Estimated by a model fitted to DFT

Crystal  Functional  Interfacial work of separation [J/m2]
hexagonal Nb5N6 (10-10) on a B2 YAg (110) substrate  estimated r2SCAN+rVV10  3.23
Fd-3m Ti2C(100) on Pm-3m NbO(100)  estimated r2SCAN+rVV10  5.2